Predictions of a model fitted to DFT for possibly hypothetical materials (not first-principles results).

HoFeC [P42/mmc] | ML-DFT (r2SCAN) | Young modulus: 162 GPa
CsCo$_{2}$Ge$_{3}$Pt$_{2}$ [P4/mmm, #123] | ML-r²SCAN+rVV10 | volume: 19.8 Å³ per atom
Ba3SrCd4Ga6Ge2 [Pnma] | ML-DFT (r2SCAN) | ε$_{2}$^inter(2 eV): 22.8
MgCaV2O6 [Pmc21] | ML-r²SCAN+U | hydrostatic pressure coefficient of the energy gap: -14 meV/GPa
Y$_{3}$LuNbGa$_{3}$O$_{13}$ [C2/c, #15] | ML-DFT (r2SCAN) | constant-volume specific heat (Cv, 298 K): 0.421 kJ/(kg K)
ScZn$_{4}$In [P6/mmm, #191] | ML-DFT (r2SCAN) | ω$_{p}$,min: 5.53 eV
Li$_{4}$SrP$_{3}$ [P4/mmm, #123] | ML-DFT (r2SCAN) | single-crystal elastic constant C12: 23 GPa
BaSr2Tm6O12 [Pnma] | ML-DFT (r2SCAN) | wavenumber of the most intense infrared band: 261 1/cm
La$_{3}$YO$_{6}$ [R$\bar{3}$, #148] | ML-r²SCAN shifted to the HSE06 gap | E$_{onset}$ (direct absorption, α = 1/μm): 5.68 eV
Al$_{6}$Ni$_{16}$Si$_{7}$ [Fm$\bar{3}$m, #225] | ML-DFT (r2SCAN) | ρ·λ: 19.9 ×10⁻¹⁶ Ω m²
Ir(001)/C(001) (diamond structure) | ML-r²SCAN+rVV10 (remark: this method failed a lab check) | contact angle θ: 75 deg
Ca$_{2}$NiSbO$_{6}$ [P$\bar{1}$, #2] | ML-r²SCAN+U | relative change in magnetic moment per unit volumetric strain, (dM/M)/(dV/V): 1.18
Cd$_{3}$MnTe$_{4}$ [I$\bar{4}$2m, #121], aluminum at the manganese position, at the allowed chemical potentials that minimize its formation energy | ML-r²SCAN+rVV10 with HSE06 band edges (remark: further charges may be stable) | defect formation energy ΔH$_{D}$,q (q = 0, E$_{F}$ = E$_{V}$): 0.96 eV
Ag3Cu5 [R-3m] | ML-DFT (r2SCAN) | lowest principal unscreened plasma frequency: 8.43 eV
Fr$_{2}$Mg$_{3}$I$_{8}$ [C2/m, #12] | ML-r²SCAN with spin–orbit coupling | conduction-band spin-splitting coefficient α: 0.0000 eV Å
Zn$_{4}$SnAs$_{3}$ [R$\bar{3}$m, #166] | ML-DFT (r2SCAN) | real part of the relative permittivity at 633 nm: 14.1
Li$_{5}$PdBr$_{2}$NF$_{2}$ [Pnma, #62] | ML-DFT (r2SCAN) | highest lattice vibrational frequency: 741 1/cm
Ca$_{4}$NbRh$_{5}$ [P4/mmm, #123] | ML-DFT (r2SCAN) | reflectivity for light of wavelength 550 nm: 48.8 %
GdBiO5 [R3] | ML-DFT (r2SCAN) | gap to the next-higher conduction band in the same spin channel: 0.91 eV
CdCO$_{3}$(10$\bar{1}$7) [R$\bar{3}$c, #167], from the bulk band edges | ML-hybrid DFT (HSE06) | conduction band minimum below the vacuum level: 3.06 eV
MgTiO3 [P4mm] | ML-DFT (r2SCAN) | phonon free energy F$_{ph}$(298 K): 51 meV per atom
Mg3TeO6 [Ia-3] | ML-DFT (r2SCAN) | volume: 10.9 Å³ per atom
Ni$_{8}$In$_{4}$MoTe$_{8}$ [P6$_{3}$/mmc, #194] | ML-DFT (r2SCAN) | Poisson ratio (ν): 0.294
Ge$_{12}$H$_{12}$F$_{4}$CuN$_{2}$ [P$\bar{1}$, #2] | ML-r²SCAN+rVV10 | electron density-of-states effective mass: 3.1 m₀